## Gd5Si3 on InAlAs2(001)
ML-r2SCAN with HSE06 band edges results
remark: this method failed a lab check; 4f levels left out
barrier height Φ_Bn: 0.24 eV